Approximate values: calculated results with some random noise added.

Method: approximate DFT-HSE06; property: binding energy (positive if they attract) (between neutral defects); structure: the Ge_Al–O_N complex in aluminium nitride; value: about 3.6 eV.
The value we adopt for the approximate DFT-HSE06 binding energy (positive if they attract) (Fermi level at mid-gap) of the Cu_Zn–v_Zn complex in zinc monoxide is 0.31 eV.
Approximate DFT-r2SCAN puts the energy relative to the main interface site (in place of Ga, in the second atomic layer of In0.25Ga0.75As) for substitutional Sn on the Ga or In site at the In0.25Ga0.75As/GaAs(001) heterointerface (1.56×10¹⁴ per cm²) at 0.01 eV.
Applied to F diffusing interstitially in elemental silicon (q=+1) (remark: At the lowest form or the saddle a carrier is only weakly bound, and spreads over much of the supercell), approximate DFT-r2SCAN gives the migration barrier (in all three dimensions) as about 2.43 eV.
System: the N_As–H_i complex in gallium monoarsenide; functional: approximate DFT-HSE06; binding energy (positive if they attract) (Fermi level at the valence band's top): about 1.29 eV.
The predicted migration barrier (in all three dimensions) for Fe diffusing interstitially in cubic ordered Si0.5Ge0.5 (F-43m, ordered zinc-blende, q=+1, unpaired electrons: 3) (remark: The search reached its limit of time before it had tried every likely hop, so a lower path is likelier than usual), using approximate DFT-r2SCAN, is about 0.55 eV.
Estimated upper bound on the migration barrier (within the (0 1 0) plane) for Ag migration by the interstitial mechanism in HfZrO4 (Pc, ordered ferroelectric, charge +1) (approximate DFT-r2SCAN): 1.7 eV.
For P diffusing interstitially in orthorhombic hafnium(IV) oxide (Pca2_1, polar orthorhombic, q=-1), the migration barrier (along [1 0 0]) expected from approximate DFT-HSE06 is about 0.75 eV.
With approximate DFT-r2SCAN, the unrelaxed work of separation for a Sb gate on a-ZrO2 (remark: a learned potential made the glass) is about 0.41 J/m².
This section concerns the F_O–Mg_Ti complex in rutile (titanium(IV) oxide) (remark: sensitive to the host's soft mode), whose binding energy (positive if they attract) (F_O(+1) + Mg_Ti(-2) → F_O–Mg_Ti(-1)) in approximate DFT-HSE06 is about 0.3 eV.
Applied to 1L-BiOCl/1L-HfNBr, approximate r²SCAN+rVV10 with HSE06 band edges gives the electron barrier from the lower sheet into the upper as -0.69 eV.
The migration barrier (in all three dimensions) obtained with approximate DFT-HSE06 for Fe migration by the interstitial mechanism in ZnTe (F-43m, zinc-blende, charge 0, unpaired electrons: 2) (remark: The search reached its limit of time before it had tried every likely hop, so a lower path is likelier than usual; By HSE06's final energies the form with 4 unpaired electrons is 0.06 eV lower, but its own barrier failed a test) is 0.77 eV.
With the approximate DFT-r2SCAN functional, the metastable transition level above valence band (+1/0) for Ga on Mg's site next to Ti on Mg's site in MgO (Fm-3m) works out to 4.4 eV.
The free energy of segregation to grain boundaries obtained with approximate DFT-r2SCAN for the Ta(K) alloy at 800 K is -1.87 eV.
For monolayer GaTe on PtTe2, approximate r²SCAN+rVV10 gives the unrelaxed work of separation as about 0.3 J/m².
For the rhombohedral B13C2(01-12)/orthorhombic AlInN2(100) [wurtzite (11-20)] interface (remark: this method failed a lab check: a barrier's change between two metals on one substrate), approximate r²SCAN+rVV10 with HSE06 band edges gives the hole barrier as about 2.21 eV.
